A machine-learned model estimated all of the following values to approximate the stated functional; they are not calculations or measurements. Some random noise has been added.

The ML-estimated r2SCAN result for the work of separation of Mo2C(111) (ζ-Fe2N structure) covered first with B at a dose of 1.2e15 cm^-2 and then with TiN(001) (remark: not checked against measurements) is 1.1 J/m2.
The ML-estimated r2SCAN data give the segregation energy (minimum dopant energy over interface sites minus its energy within the semiconductor) for Ga substituting for Si where Pt3Pb (relaxed from COD 1523554) meets Si(001) (remark: an idealized interface) as about -0.7 eV.
As for Al at an interstitial site held at the vacancy-dopant cluster GeV in silicon, the interstitial trapping energy (energy before capture minus energy after, neutral charge states throughout) with ML-estimated HSE06 comes out at 6.0 eV.
In the case of a cluster of two In and one Ge substituted next to a vacancy in silicon, the total binding energy (fully separated minus clustered, neutral charge states throughout) from ML-estimated HSE06 is 4.28 eV.
Note that the ML-estimated HSE06 binding energy for Ni substituting for Si and Cr occupying one Si site on neighbouring sites in SiGe (remark: all defects neutral) is 0.20 eV.
If you need the relaxed separation energy per unit area for the TiN(001)/ReB2(11-20) (rhenium diboride structure) junction incorporating 8.0 atoms of H per square nanometre (remark: this method has passed no lab check, and failed one on pairs that react), ML-estimated r2SCAN+rVV10 gives 1.45 J/m2.
The short answer is that the ML-estimated r2SCAN interfacial work of separation (both surfaces relaxed, impurity retained by the one that binds it more strongly) for a layer of Cu3Au(111) on a substrate of CrB-type VB(101) with B at a coverage of 0.42 ML sandwiched between them (remark: not checked against measurements) is 2.77 J/m².
Estimated pair dissociation energy (energy needed to split the neutral pair into isolated neutral defects) for the nearest-neighbour pair of an extra Mo atom between lattice sites and the Sb_O substitutional defect in ZnO (ML-estimated HSE06): 2.71 eV.
The ML-estimated HSE06 functional places the pair binding strength (energy by which the neutral pair lies below its separate neutral constituents) for the nearest-neighbour configuration of one Ba atom in place of a host Cd atom and Be occupying one Cd site in zinc-blende CdTe at about 0.51 eV.
According to ML-estimated HSE06, the pairing energy (isolated neutral defects minus neutral pair, positive if bound) for the nearest-neighbour configuration of the O vacancy and Ti occupying one In site in bixbyite In2O3 equals -0.4 eV.
For a film of Tl(0001) on baddeleyite-type ZrO2(-111) with C at 1.00 monolayer coverage at the interface (remark: this method failed a lab check: a work of adhesion's change between two substrates), the relaxed film-substrate work of separation at the ML-estimated r2SCAN+rVV10 level of theory is about 0.84 J/m2.
Note that the ML-estimated HSE06 binding energy (energy released when two neutral defects form a neutral pair) for an empty P lattice site with the Pt-on-Ga substitution as its nearest neighbour in GaP is 1.38 eV.
The ML-estimated HSE06 number for the pair stabilization energy (energy saved by combining two neutral defects into a neutral complex) of Sc occupying one Ga site immediately neighbouring Nb substituting for In in InGaAs2 (P-4m2) is 0.7 eV.
For the O_S substitutional defect with substitutional C on the W site as its nearest neighbour in bulk 2H-WS2, the binding energy (neutral pair relative to its separate neutral parts, positive if bound) expected from ML-estimated HSE06 is about 0.0 eV.
Note on a dopant-vacancy complex of composition SnSV in Si (Fd-3m): vacancy-dopant cluster binding energy (amount by which the neutral cluster lies below all its isolated neutral parts) with ML-estimated HSE06 is 4.1 eV.
